K2TlBiCl6 (space group R3) | ML-r2SCAN shifted to the HSE06 gap+SOC | ideal solar conversion efficiency of a 0.5 micron thick PV cell without phonon-assisted absorption 5 %
trigonal VTaBaO6 (space group #143) | ML-HSE | reflectance R (hν < Eg) 0.11